Estimates for ideal, clean interfaces

With ML-predicted r²SCAN+rVV10, we obtain for P63/mmc Na3As(0001) on R-3m BaTiF6(11-20) an ideal work of separation of 0.56 J m-2.
Calculations on the palladium diantimonide (100)/tantalum disilicide (10-10) interface with ML-predicted r²SCAN+rVV10 yield an ideal work of separation of 2.13 J m-2.
With ML-predicted r²SCAN+rVV10, we obtain for the hafnium nitride (100)/TbHg (110) interface an ideal work of separation of 2.13 J m-2.
With ML-predicted r²SCAN+rVV10, we obtain for the LaZn (110)/scandium tantalate (110) interface (remark: this method failed a lab check: work of separation) an ideal work of separation of 1.94 J m-2.
Calculations on Imma BaAg2(011) on I41/amd MoB(001) with ML-predicted r²SCAN+rVV10 yield an ideal work of separation of 1.85 J m-2.
Calculations on the thorium monophosphide (100)/strontium hafnate (010) interface with ML-predicted r²SCAN+rVV10 (remark: this method failed a lab check: work of separation) yield an ideal work of separation of 2.01 J m-2.
With ML-predicted r²SCAN+rVV10, we obtain for the titanium nitride (100)/SrAg5 (0001) interface an ideal work of separation of 1.25 J m-2.
With ML-predicted r²SCAN+rVV10, we obtain for the gold (100)/lanthanum tristannide (100) interface an ideal work of separation of 2.29 J m-2.
With ML-predicted r²SCAN+rVV10, we obtain for the Co2FeAl (100)/tungsten disulfide (0001) interface (remark: this method failed a lab check: work of separation) an ideal work of separation of 1.75 J m-2.
With ML-predicted r²SCAN+rVV10, we obtain for the hexagonal lanthanum (0001)/Co2AlSi2 (11-20) interface an ideal work of separation of 2.82 J m-2.
Calculations on the Ga4GeO8 (20-1)/molybdenum diselenide (0001) interface with ML-predicted r²SCAN+rVV10 yield an ideal work of separation of 0.32 J m-2.
Calculations on the TbZn (110)/Pd3Te2 (110) interface with ML-predicted r²SCAN+rVV10 yield an ideal work of separation of 2.74 J m-2.
With ML-predicted r²SCAN+rVV10, we obtain for the neodymium (0001)/SnSb2Te4 (0001) interface (remark: this method failed a lab check: work of separation) an ideal work of separation of 1.66 J m-2.
With ML-predicted r²SCAN+rVV10, we obtain for the LaCuO3 (01-12)/Pd3Sn (100) interface an ideal work of separation of 2.85 J m-2.
With ML-predicted r²SCAN+rVV10, we obtain for the copper disulfide (100)/SrHg (110) interface an ideal work of separation of 1.87 J m-2.
Calculations on the Mo3B2 (100)/silver subfluoride (01-11) interface with ML-predicted r²SCAN+rVV10 yield an ideal work of separation of 2.6 J m-2.